Output of a DFT surrogate for known or invented materials

Ba2Mg(BO3)2 (R-3m), at 300 K by ML-r2SCAN → κ_L along c 2.27 W/mK
K4Rb2Mg3O12 (Pm), at 300 K by ML-r2SCAN → κ_L along c 1.07 W/mK
monoclinic YBiTe3 (P2_1/m), temp. 300 K by ML-r²SCAN+rVV10 → κ_L along c 1.01 W/mK
tetragonal Zn2HgCaS4 (I-42m), temp. 300 K by ML-r2SCAN → κ_L along c 1.39 W/mK
trigonal Li3Si3Ge3As3P14 (P3m1), temp. 300 K by ML-r²SCAN+rVV10 → κ_L along c 0.92 W/mK
tetragonal Rb4K2CuSi2O8 (P4_2/mnm), temp. 300 K by ML-r2SCAN → κ_L along c 1.03 W/mK
orthorhombic Mg2SiO4 (Pnma), temp. 300 K by ML-r²SCAN+U → κ_L along c 13.0 W/mK
monoclinic Sr2SiS8O28 (P2_1/c), temp. 300 K by ML-r2SCAN → κ_L along c 0.79 W/mK
monoclinic Y6Ta3AuO18 (Pc), temp. 300 K by ML-r2SCAN → κ_L along c 2.25 W/mK
orthorhombic K2LiAlAs2 (Ibam), temp. 300 K by ML-r2SCAN → κ_L along c 4.1 W/mK
monoclinic GeP (C2/m), temp. 300 K by ML-r²SCAN+rVV10 → κ_L along c 11.6 W/mK
monoclinic UAl2O6 (C2/c), temp. 300 K by ML-r²SCAN+rVV10 → κ_L along c 8.2 W/mK
orthorhombic BaCaMg4SbAsP2 (Cmc2_1), temp. 300 K by ML-r²SCAN+rVV10 → κ_L along c 2.18 W/mK
tetragonal ZnCoON (P4/nmm), temp. 300 K by ML-r2SCAN → κ_L along c 12.7 W/mK
orthorhombic BaFeF4 (Cmmm), temp. 300 K by ML-r²SCAN+U → κ_L along c 1.91 W/mK
P5S4 (P21/c), at 300 K by ML-r2SCAN → κ_L along c 1.08 W/mK
triclinic DyLuScInO6 (P-1), temp. 300 K by ML-r2SCAN → κ_L along c 2.73 W/mK
triclinic MgCo(SO4)2 (P-1), temp. 300 K by ML-r²SCAN+U → κ_L along c 2.75 W/mK
monoclinic SrBi2Ga2O7 (C2), temp. 300 K by ML-r2SCAN → κ_L along c 1.39 W/mK
tetragonal SrLaCuN2 (I4_1/amd), temp. 300 K by ML-r²SCAN+rVV10 → κ_L along c 3.8 W/mK
monoclinic La3Al3ZnTe8Se2 (Pm), temp. 300 K by ML-r2SCAN → κ_L along c 0.78 W/mK
orthorhombic BIrS3 (Pnma), temp. 300 K by ML-r2SCAN → κ_L along c 17.7 W/mK
rhombohedral SrGe18Se5 (R-3m), temp. 300 K by ML-r²SCAN+rVV10 → κ_L along c 1.49 W/mK
monoclinic VI3 (P2_1/m), temp. 300 K by ML-r²SCAN+rVV10 → κ_L along c 0.61 W/mK